Approximate values from a learned model for real and hypothetical materials (not first-principles results)

[ML-r2SCAN meta-GGA] Hf12Zn10RuRh6 (P4/mmm): hydrostatic bulk modulus = 154 GPa
[ML-r2SCAN meta-GGA] NbRuNiPt (Pmmm, no. 47): hydrostatic bulk modulus = 263 GPa